Within ML-r2SCAN+rVV10, the (131) surface of BaAl2Se4 [Cccm] is found to have an E_surf of 0.47 J/m2.
the interface of SrTiO3 with NaNbO3 grown on NdScO3(001) was studied in an ML model of a dielectric-dependent hybrid + spin-orbit coupling (remark: this method failed a lab check), where its band offset CBM(NaNbO3) − CBM(SrTiO3) equals -0.40 eV.
In2O3(11−20) (corundum structure) with a Zn(0001) overlayer was studied in ML-r2SCAN+rVV10 with HSE06 band edges, where its φBn equals -0.59 eV.
Within ML-HSEsol, Cd1 Te3 Zn2 [Cc, No. 9] (remark: without LO-TO splitting) is found to have a top zone-centre optical mode of 189 cm-1.
The (100) surface of Ir2S3 [Pnma] (from the bulk band edges) was studied in ML-r2SCAN+rVV10, where its VBM depth below vacuum equals 5.45 eV.
The (010) surface of ZrNbGa4 [Cmcm] was studied in ML-r2SCAN meta-GGA, where its electron work function equals 4.28 eV.
Li2CoW2O8 [P-1] was studied in ML-r2SCAN+U and HSE06, where its static relative permittivity equals 14.0.
Within ML-r2SCAN meta-GGA, Ca1 Cu10 Ga6 Sr3 [P-6m2, No. 187] is found to have a Drude plasma frequency of 4.85 eV.
Within ML-r2SCAN meta-GGA, Bi1 Co3 Ge4 Ra1 S15 [Cc, No. 9] is found to have an estimated band-gap energy of 1.21 eV.
Co2 F7 Rb3 [I4/mmm, No. 139] was studied in ML-r2SCAN+U, where its hole effective mass equals 31.4 m_0.
Within ML-r2SCAN+rVV10 with HSE06 band edges, a film of orthorhombic FeP2(010) on layered perovskite Ca3Ti2O7(100), lattice match 2 is found to have a band offset VBM(FeP2) − VBM(Ca3Ti2O7) of 1.60 eV.
Within ML-r2SCAN+rVV10, the (11-26) surface of BaGeF6 [R32] is found to have an E_surf of 0.51 J/m2.
Within ML-r2SCAN meta-GGA, Ni3In2Si2 [P21/m] is found to have a modulus of rigidity of 48.0 GPa.
a film of cubic MgS(100) on rhombohedral double perovskite Ba2BiSbO6(11-20) was studied in ML-r2SCAN+rVV10 with HSE06 band edges, where its band offset VBM(MgS) − VBM(Ba2BiSbO6) equals 0.19 eV.
Within ML-r2SCAN+rVV10, the (001) surface plane of C1 O1 Se1 Th2 [P2_12_12, No. 18] is found to have a VBM depth below vacuum of 5.12 eV.
Within ML-r2SCAN+rVV10, bilayer WSe2 (remark: this method failed a lab check) is found to have a W_sep of 0.350 J/m2.
Within ML-r2SCAN+rVV10, cubic Nb3Sn(110)/tetragonal ZrAl3(001), lattice match 2 (remark: this method failed a lab check) is found to have an ideal work of separation of 4.13 J/m2.
Within ML-HSE06 hybrid DFT, Ge1 O8 Re3 [C2/m, No. 12] is found to have an estimated band-gap energy of 0.72 eV.
Within ML-r2SCAN meta-GGA, ZrNi3 on N-terminated diamond(111) is found to have an interfacial energy of 4.53 J/m2.
Sn on Sb's site in SbPO4 [P21/m] was studied in ML-DD-RSH-CAM (remark: further charges may be stable), where its acceptor ionization energy (0/−) equals 2.81 eV.
Ag1 Au6 Cu2 Mg7 Sn2 [P-62m, No. 189] was studied in ML-r2SCAN meta-GGA, where its Drude plasma frequency equals 5.36 eV.
Bi6 Nb5 Se16 [Cm, No. 8] was studied in ML-r2SCAN meta-GGA, where its Drude plasma frequency equals 1.00 eV.
Zn(0001) on Ta-ended Ta2B(001) (CuAl2 structure) was studied in ML-r2SCAN+rVV10 (remark: this method failed a lab check), where its ideal work of separation equals 3.36 J/m2.
Er1 Na1 O6 Zr2 [Pmc2_1, No. 26] was studied in ML-r2SCAN meta-GGA, where its ε_inf equals 4.30.
Within ML-r2SCAN meta-GGA, Ag on 3C-SiC(110) is found to have an interfacial energy of 2.52 J/m2.
the interface of GaAs1−xSbx (x = 0.3125) with GaAs1−xSbx (x = 0.9375) grown on AlAs0.875Sb0.125(001) was studied in ML-HSE06 + spin-orbit coupling (remark: this method failed a lab check), where its band offset VBM(GaAs0.6875Sb0.3125) − VBM(GaAs0.0625Sb0.9375) equals -0.61 eV.
the interface of β-Al1.5In0.25Ga0.25O3 with β-AlxIn1−xGaO3 (x = 0.75) grown on β-Al0.5Ga1.5O3(001) was studied in an ML model of a dielectric-dependent hybrid + spin-orbit coupling (remark: this method failed a lab check), where its band offset VBM(β-Al1.5In0.25Ga0.25O3) − VBM(β-Al0.75In0.25GaO3) equals -0.26 eV.
Within ML-r2SCAN meta-GGA, Ca3 O8 Sb2 Zn1 [Pna2_1, No. 33] is found to have an average electron effective mass of 1.10 m_0.
Within ML-r2SCAN+rVV10, the (0001) surface of Na2HfAs2 [P-3m1] is found to have a VBM depth below vacuum of 2.05 eV.
Within ML-r2SCAN+U, Co3 Li4 Ni5 O16 [Cm, No. 8] is found to have a modulus of rigidity of 71 GPa.
the interface of SrHfO3 with CaHfO3 grown on BaSnO3(001) was studied in an ML model of a dielectric-dependent hybrid + spin-orbit coupling (remark: this method failed a lab check), where its band offset VBM(SrHfO3) − VBM(CaHfO3) equals -0.10 eV.
The (211) surface of AcAlSe3 [Pm-3m] was studied in ML-r2SCAN meta-GGA, where its r²SCAN adsorption energy of O equals 0.25 eV.